Hf(0001)/1L GaTe
functional: ML-r2SCAN+rVV10
work of adhesion W$_{adh}$ for rigid separation: 1.8 J/m^2

iron bismuth oxide Fe$_{3}$BiO$_{6}$ (space group No. 148)
functional: ML-r2SCAN
isotopically pure average lattice thermal conductivity at 300 K (r2SCAN, BTE): 2.8 W/mK

a-Si$_{40}$Zn$_{25}$Te$_{35}$
functional: ML-r2SCAN+rVV10
remark: a learned potential made the glass
tensile modulus: 48 GPa

TbCrTeO$_{6}$ (space group No. 163)
functional: ML-r2SCAN+U
remark: without LO-TO splitting
highest Γ-point phonon frequency: 748 1/cm

WRh$_{3}$ in contact with ZnO(0001)
functional: ML-r2SCAN
energy per unit interface area: 2.0 J/m^2

CuMnAsO$_{4}$ (space group No. 63), V$_{Cu}$ center, growth conditions most conducive to defect formation
functional: ML-r2SCAN with HSE06 band edges
remark: further charges may be stable
defect formation energy with E$_{F}$ halfway between the VBM and CBM: 0.2 eV

ZrGe in contact with Ga$_{2}$AsSb(110)
functional: ML-r2SCAN
energy per unit interface area: 0.6 J/m^2

Mg(0001)/Hg$_{2}$GeSe$_{4}$(001), lattice match 2
functional: ML-r2SCAN+rVV10
remark: this method failed a lab check
W$_{sep}$: 1.2 J/m^2

Sn4Zr3TiO12 (space group Pm)
functional: ML-r2SCANh
remark: without LO-TO splitting
highest Γ-point phonon frequency: 772 1/cm

Mg(0001)/1L α-In$_{2}$Se$_{3}$ (tetrahedral In down)
functional: ML-r2SCAN+rVV10 with HSE06 band edges
remark: this method failed a lab check
Schottky barrier Φ$_{n}$: 0.1 eV

palladium copper germanide PdCu$_{47}$Ge$_{6}$ (space group No. 1), (1-11) surface plane
functional: ML-r2SCAN
surface energy per unit area: 1.4 J/m^2

a-Si$_{47}$C$_{24}$H$_{14}$N$_{15}$ (mass density 2.366 g cm⁻³)
functional: ML-r2SCAN+rVV10
remark: a learned potential made the glass
formation energy E$_{f}$: -0.1 eV/atom